1. (010) Ag2BeS4Si surface (Pc): ML-RPBE adsorption energy of Cl by RPBE 0.49 eV
2. Mg3Ge3Bi6Pt8 (Cmmm), (111) surface: ML-RPBE adsorption energy of OH by RPBE -0.32 eV
3. (110) Fe7Sr surface (Fm-3m): ML-RPBE adsorption energy of H by RPBE -0.55 eV
4. (001) Bi35In35OPb surface (Pm): ML-RPBE adsorption energy of H by RPBE -0.29 eV
5. Hf3GaC (Cmcm), (010) surface: ML-RPBE adsorption energy of H by RPBE -0.87 eV
6. (100) MgMoO6Pb2 surface (Fm-3m): ML-DFT-r2SCAN adsorption energy of CO by r2SCAN -0.42 eV
7. (10-10) Co2PtTe6Zn surface (P-31m): ML-RPBE adsorption energy of N by RPBE 1.81 eV
8. La9In10BiIr4Pd2 (Pmmn), (100) surface: ML-RPBE adsorption energy of CO by RPBE -1.56 eV